Surrogate-model predictions

According to ML-hybrid DFT (HSE06), Sr replacing Hf adjacent to a vanadium interstitial in monoclinic HfO$_2$ has a binding energy (positive if they attract) (between neutral defects) of 6.23 eV.
According to ML-predicted hybrid DFT (HSE06), Al on Mg's site next to interstitial F in MgO [Fm-3m] has a binding energy (positive if they attract) (Al_Mg(+1) + F_i(-1) → Al_Mg–F_i(0)) of 0.61 eV.